Surrogate-model predictions

With ML-predicted r²SCAN+rVV10, we obtain for a film of cubic LaRh₂(111) on cubic SnTe(111) (remark: this method failed a lab check: work of separation) an interfacial work of separation of 2.9 J m-2. With ML-predicted r²SCAN+rVV10, we obtain for a film of cubic LaCd(110) on tetragonal Cr₅B₃(001) an interfacial work of separation of 3 J m-2. With ML-predicted r²SCAN+rVV10, we obtain for Ce(001) bonded to LaGaO₃(100) (orthorhombic perovskite structure) (remark: this method failed a lab check: a work of adhesion's change between two substrates) an interfacial work of separation of 2.7 J m-2. With ML-predicted r²SCAN+rVV10, we obtain for a film of cubic ScAl₃(111) on hexagonal MoSe₂(0001) (remark: this method failed a lab check: work of separation) an interfacial work of separation of 0.6 J m-2. With ML-predicted r²SCAN+rVV10, we obtain for a film of cubic CaSe(100) on cubic CoAl₂O₄(100) an interfacial work of separation of 1.5 J m-2. With ML-predicted r²SCAN+rVV10, we obtain for I4/mcm Ta5Si3(110) on Fm-3m K2O(110) (remark: this method failed a lab check: work of separation) an interfacial work of separation of 2.2 J m-2. Calculations on a film of hexagonal ScB₂(0001) on tetragonal NbPd₃(112) with ML-predicted r²SCAN+rVV10 yield an interfacial work of separation of 4.8 J m-2. With ML-predicted r²SCAN+rVV10, we obtain for Fd-3m HfMo2(110) on Pnma LaFeO3(100) (remark: this method failed a lab check: work of separation) an interfacial work of separation of 3 J m-2. With ML-predicted r²SCAN+rVV10, we obtain for a film of hexagonal Ru₂B₃(101̄1) on tetragonal SnO₂(100) (remark: this method failed a lab check: work of separation) an interfacial work of separation of 2.7 J m-2. Calculations on Sc(0001) bonded to Sr₂TiO₄(001) (K2NiF4 structure) with ML-predicted r²SCAN+rVV10 (remark: this method failed a lab check: a work of adhesion's change between two substrates) yield an interfacial work of separation of 1.7 J m-2. Calculations on a film of trigonal Ta₂C(0001) on NaCl-type NaI(100) with ML-predicted r²SCAN+rVV10 (remark: this method failed a lab check: work of separation) yield an interfacial work of separation of 0.6 J m-2. Calculations on P63/mmc Mo2GaC(10-10) on P63/mmc Ti2GaN(10-10) with ML-predicted r²SCAN+rVV10 yield an interfacial work of separation of 4 J m-2. Calculations on Pa-3 CuS2(100) on Pm-3m TiRe(100) with ML-predicted r²SCAN+rVV10 yield an interfacial work of separation of 4.1 J m-2. With ML-predicted r²SCAN+rVV10, we obtain for a film of WC-type ZrTe(112̄0) on orthorhombic InS(010) (remark: this method failed a lab check: work of separation) an interfacial work of separation of 1.4 J m-2. With ML-predicted r²SCAN+rVV10, we obtain for a film of orthorhombic Ni₂Si(101) on tetragonal W₂B(101) an interfacial work of separation of 5.1 J m-2. Calculations on P4/mmm FePt(100) on P-3m1 Ge2As2Te5(0001) with ML-predicted r²SCAN+rVV10 (remark: this method failed a lab check: work of separation) yield an interfacial work of separation of 1.8 J m-2. With ML-predicted r²SCAN+rVV10, we obtain for Fd-3m PrPt2(110) on Pnma GdGaO3(100) (remark: this method failed a lab check: work of separation) an interfacial work of separation of 2.2 J m-2. Calculations on a film of cubic Ge(111) on trigonal CaMg₂Sb₂(0001) with ML-predicted r²SCAN+rVV10 yield an interfacial work of separation of 1.1 J m-2. With ML-predicted r²SCAN+rVV10, we obtain for a film of rhombohedral Ni₃Se₂(011̄2) on cubic YB₁₂(110) an interfacial work of separation of 1.8 J m-2. With ML-predicted r²SCAN+rVV10, we obtain for a film of cubic LaS(100) on orthorhombic PbCl₂(100) (remark: this method failed a lab check: work of separation) an interfacial work of separation of 0.8 J m-2. Calculations on a film of full-Heusler Co₂FeSi(110) on hexagonal Zr₅Si₃(101̄0) with ML-predicted r²SCAN+rVV10 yield an interfacial work of separation of 3.9 J m-2. With ML-predicted r²SCAN+rVV10, we obtain for Fd-3m SrPd2(111) on P63/m Si3N4(10-10) (remark: this method failed a lab check: work of separation) an interfacial work of separation of 2.4 J m-2. Calculations on a film of cubic LaSb(100) on orthorhombic GaO₂H(100) with ML-predicted r²SCAN+rVV10 (remark: this method failed a lab check: work of separation) yield an interfacial work of separation of 0.9 J m-2. Calculations on a film of body-centered cubic K(100) on body-centered cubic Na(110) with ML-predicted r²SCAN+rVV10 yield an interfacial work of separation of 0.3 J m-2.